Machine-learning estimates, not calculations

Task: estimate the ML-estimated HSE06 result for substitutional Re on the Hf site and substitutional C on the O site side by side in m-HfO2.
Answer: energy gain upon C_O(-2) + Re_Hf(+1) → C_O–Re_Hf(-1) 1.86 eV

Q: What does estimated HSE06 give for substitutional barium on the silicon sublattice next to substitutional nitrogen on the oxygen sublattice in orthorhombic Si2N2O?
A: The reaction energy gain for Ba_Si(-1) + N_O(0) → Ba_Si–N_O(-1) is 1.3 eV.

Task: estimate the ML-HSE06 result for a F atom occupying a P site next to a F atom at an interstitial site in cubic InP (F-43m).
Answer: neutral-state association energy 2.42 eV

Task: estimate the ML-estimated HSE06 result for Zr substituting for Sn beside N substituting for O in alpha-SnO.
Answer: complex binding energy, N_O(-1) + Zr_Sn(0) + h⁺ → N_O–Zr_Sn(0) 0.21 eV